{"formula": "Rh₃NiSn₂", "sg": "#26", "xc": "ML-r2SCAN", "imaginary part of the interband dielectric function at 5 eV": 8.39}